Surrogate-model predictions

We ran ML-HSE06 on the nearest-neighbour configuration of Si on the Al sublattice and a single Ni interstitial in zinc-blende AlAs and found that its energy lowering upon pairing, Si_Al(+1) + Ni_i(0) + 2 e⁻ → Si_Al–Ni_i(-1) is 0.16 eV.
We ran estimated HSE06 on the 1NN complex of Cl at an interstitial site with Ga at a site normally held by Si in zinc-blende SiC and found that its neutral-state association energy is 2.84 eV.
When W at an Al site beside Na on the Al site in corundum (Al2O3) is calculated with ML-estimated HSE06, the binding energy (positive if they attract) (Na_Al(-2) + W_Al(-1) → Na_Al–W_Al(-3)) is -0.62 eV.
When the Sn_Al-Ti_Al complex in wurtzite AlN is calculated with estimated HSE06, the fixed-charge binding energy for Sn_Al(+1) + Ti_Al(+1) → Sn_Al–Ti_Al(+2) is -0.53 eV.
When N in place of one F atom paired with Y in place of one Ca atom in CaF2 (space group Fm-3m) is calculated with surrogate HSE06, the association energy for N_F(+2) + Y_Ca(+1) → N_F–Y_Ca(+3) is -0.94 eV.
When Li on Zn's site next to Mn on Zn's site in wurtzite ZnO is calculated with ML-HSE06, the energy released by the reaction Li_Zn(-1) + Mn_Zn(+1) → Li_Zn–Mn_Zn(0) is 0.65 eV.
We ran surrogate HSE06 on Al on the La sublattice as a nearest neighbour of the Mg_La substitutional defect in A-type La2O3 and found that its stabilization energy of the pair in Al_La(+1) + Mg_La(0) → Al_La–Mg_La(+1) is 0.47 eV.
We ran surrogate HSE06 on an interstitial H atom and a single W atom replacing Hf on neighbouring sites in polar orthorhombic HfO2 and found that its binding energy for W_Hf(-6) + H_i(-1) → W_Hf–H_i(-7) is -0.16 eV.
When Ca at a site normally held by Ga with the K_i defect as its nearest neighbour in β-Ga2O3 is calculated with ML-HSE06, the binding energy associated with Ca_Ga(0) + K_i(+1) → Ca_Ga–K_i(+1) is 0.34 eV.
We ran ML-estimated HSE06 on Ge on Sr's site next to a vacancy of O in tetragonal SrTiO3 and found that its energy released by the reaction Ge_Sr(0) + v_O(+2) → Ge_Sr–v_O(+2) is 0.34 eV.
When the O_As substitutional defect adjacent to La substituting for Ga in zinc-blende GaAs is calculated with ML-estimated HSE06, the binding energy of the neutral pair is 1.15 eV.
When a missing C atom paired with a Cu interstitial in diamond is calculated with surrogate HSE06, the defect-pair binding energy for v_C(-1) + Cu_i(0) → v_C–Cu_i(-1) is 6.83 eV.
When Fe on Si's site next to Sb on Si's site in hafnon, HfSiO4 is calculated with estimated HSE06, the charge-conserving binding energy for Fe_Si(-2) + Sb_Si(-1) → Fe_Si–Sb_Si(-3) is -0.2 eV.
When the first-neighbour pair formed by an interstitial Mn atom and the Be_Ti substitutional defect in anatase TiO2 is calculated with ML-HSE06, the neutral binding energy is 5.15 eV.
When Mg at a site normally held by Si immediately neighbouring the Fe_i defect in zinc-blende SiGe (an ordered alloy) is calculated with ML-HSE06, the binding energy (positive if they attract) (Mg_Si(-1) + Fe_i(+1) → Mg_Si–Fe_i(0)) is 0.91 eV.
When Mo replacing an In atom next to a Si atom occupying an In site in zinc-blende InP is calculated with surrogate HSE06, the fixed-charge binding energy (q = +2) is -0.2 eV.
When an interstitial K atom and one Sb atom in place of a host Si atom on neighbouring sites in α-quartz SiO2 is calculated with ML-predicted HSE06, the energy gain upon Sb_Si(-1) + K_i(+1) → Sb_Si–K_i(0) is 1.73 eV.
We ran ML-predicted HSE06 on one Ge atom in place of a host Ga atom next to a single Cu interstitial in wurtzite GaN (space group P63mc) and found that its neutral complex dissociation energy is 0.88 eV.
We ran ML-HSE06 on B on In's site next to La on In's site in In0.5Ga0.5As, with In and Ga in alternate (001) planes (the real alloy is mostly random) and found that its binding energy associated with B_In(0) + La_In(0) → B_In–La_In(0) is 0.24 eV.
When P on the W sublattice and the Na-on-W substitution on neighbouring sites in 2H-WSe2 (space group P63/mmc) is calculated with ML-estimated HSE06, the defect-pair binding energy for Na_W(0) + P_W(-1) → Na_W–P_W(-1) is 1.14 eV.
When the Sn_Si-Sn_Si complex in beta-Si3N4 (space group P63/m) is calculated with estimated HSE06, the charge-neutral pair binding energy is -0.18 eV.
When Al substituting for In in the first coordination shell of Be at a site normally held by In in bixbyite In2O3 is calculated with ML-predicted HSE06, the equilibrium binding energy at the conduction band's bottom is -0.04 eV.
When substitutional In adjacent to a vanadium interstitial defect in elemental silicon is calculated with surrogate DFT-HSE06, the binding energy (positive if they attract) (Fermi level at mid-gap) is 0.98 eV.
When substitutional Ag on the W site immediately neighbouring the Ga_W substitutional defect in bulk 2H-WS2 is calculated with ML-predicted HSE06, the binding energy (attraction positive) for Ag_W(0) + Ga_W(0) → Ag_W–Ga_W(0) is 0.72 eV.
When zirconium on the magnesium site beside substitutional yttrium on the magnesium sublattice in rock-salt MgO is calculated with ML-HSE06, the association energy for Y_Mg(0) + Zr_Mg(0) + e⁻ → Y_Mg–Zr_Mg(-1) is 0.95 eV.
We ran estimated HSE06 on In on Ga's site next to Na on Ga's site in zinc-blende GaP (space group F-43m) and found that its association energy for In_Ga(0) + Na_Ga(-2) → In_Ga–Na_Ga(-2) is -0.03 eV.
When a complex of a Ca atom occupying a B site and Ti in place of one B atom in cubic BN is calculated with ML-HSE06, the binding energy for E_F pinned at the valence band's top is 0.37 eV.